Rough figures, taken from calculations and perturbed at random

compound, space group, case, functional, remark, result
4H-SiC, -, O_i defect and substitutional As on the Si site side by side, approximate HSE06, -, binding energy (positive if they attract) (Fermi level at the conduction band's bottom) 0.79 eV
bixbyite In2O3, -, Al substituting for In next to W on the In site, approximate HSE06, -, energy released by the reaction Al_In(0) + W_In(+3) → Al_In–W_In(+3) 0.38 eV
wurtzite GaN, P63mc, Fe_Ga substitution next to germanium on the gallium site, approximate HSE06, -, "+1/0 level, VBM-referenced 2.31 eV"
HfSiO4, I41/amd, 1NN complex of a single P atom replacing Si with the P-on-Si substitution, approximate HSE06, some electrons of P_Si–P_Si(-4) may be the host's own; P_Si–P_Si(-4) may not be converged; some electrons of P_Si(-3) may be the host's own, "complex binding energy, P_Si(-3) + P_Si(-1) → P_Si–P_Si(-4) -0.49 eV"
monoclinic HfO2, -, complex of a C_O substitution and a vacant oxygen site, approximate HSE06, -, (-1/-2) level measured from the valence band maximum 4.59 eV
monoclinic ZrO2, -, C on O's site next to Ta on Zr's site, approximate HSE06, the host may rearrange around C_O–Ta_Zr(+7); C_O–Ta_Zr(+7) may not be converged, +7/+5 charge-state transition energy above the VBM 1.7 eV
diamond cubic Si, Fd-3m, nearest-neighbor pair of interstitial F and Sn on the Si site, approximate HSE06, -, energy released by the reaction Sn_Si(0) + F_i(-1) → Sn_Si–F_i(-1) -0.31 eV
TiO2, -, "Cl interstitial in the -1 charge state, anatase", approximate HSE06, -, long-range migration barrier (within the (0 0 1) plane) 0.58 eV
α-quartz SiO2, -, C at an O site paired with a P atom occupying a Si site, approximate HSE06, C_O–P_Si(-1) is lower with its parts further apart; C_O–P_Si(-3) has rearranged away from the named sites; the host may rearrange around C_O–P_Si(-3); C_O–P_Si(-3) may not be converged; at or just beyond a band edge in HSE06, transition level above valence band (-1/-3) 7.22 eV
HfZrO4, Pc, "C on O's site next to Y on Zr's site, an ordered alloy", approximate HSE06, C_O–Y_Zr(+5) has rearranged away from the named sites; C_O–Y_Zr(+5) may not be converged; the host may rearrange around C_O–Y_Zr(+3), "+5/+3 level, VBM-referenced 2.21 eV"